Surrogate-model predictions for real and hypothetical materials (not first-principles results)

Al0.1875Ga0.8125N/In0.25Ga0.75N interface (substrate: In0.0625Al0.9375N(0001))
functional: ML-HSE06 + spin-orbit coupling
remark: this method failed a lab check
valence-band edge of Al0.1875Ga0.8125N above that of In0.25Ga0.75N: -0.50 eV

crystalline TaZr/a-Al2O3 stack
functional: ML-r2SCAN
remark: a learned potential made the glass
work of separation with slabs frozen at the interface geometry: 3.73 J m-2

Zr3C [P3m1], C–Zr antisite pair, charge: 0
functional: ML-r2SCAN
energy cost of swapping two nearby atoms: 7.99 eV

Hf3W/a-HfO2 stack
functional: ML-r2SCAN
remark: a learned potential made the glass
work of separation with slabs frozen at the interface geometry: 3.78 J m-2

Ti2CuSn4 [P4/mbm]
functional: ML-r2SCAN, quasi-harmonic to first order
r2SCAN-calculated average linear thermal expansivity at T = 300 K: 13.9 10⁻⁶/K

SmRhS3 [Pnma], (301) slab
functional: ML-RPBE
RPBE-calculated oxygen adsorption energy ΔE_O*: 0.95 eV

PrMgSn [P6_3mc]
functional: ML-r2SCAN+rVV10
bulk modulus K: 57 GPa

Y2MgNi16 [R3m]
functional: ML-r2SCAN
shear modulus of elasticity: 79 GPa

AcOBr [P4/nmm]
functional: ML-r2SCAN+rVV10
effective mass of holes: 1.96 m_e

Cs7LiSb8 [Pa-3], temperature: 300
functional: ML-r2SCAN+rVV10
lattice contribution to the thermal conductivity at 300 K (directional average, single isotope per element, r2SCAN + BTE): 0.240 W/m-K

ErPt3/ZnO (000-1) interface
functional: ML-r2SCAN with HSE06 band edges
remark: this method failed a lab check; 4f levels left out
electron injection barrier: 0.07 eV

In2TiTe4 [I-4], Rh at an interstitial site, at the defect's most favorable μ limit
functional: ML-r2SCAN with HSE06 band edges
remark: further charges may be stable
formation energy for E_F in the middle of the band gap: 1.66 eV

cubic GaN (110) on a PbS (110) substrate, coincidence cell 2
functional: ML-r2SCAN+rVV10 with HSE06 band edges
valence-band edge of GaN above that of PbS: -1.40 eV

amorphous Si77Al19Ta4 oxide
functional: ML-HSE06
remark: a learned potential made the glass
predicted energy gap including band tails: 5.68 eV

TbAs (100) on a LiCl (100) substrate
functional: ML-r2SCAN+rVV10
remark: this method failed a lab check
work of separation (WoS): 0.49 J m-2

FH4Ti(Li2O4)2·2H2O [P6422]
functional: ML-r2SCAN+U+rVV10
bulk modulus K: 50.9 GPa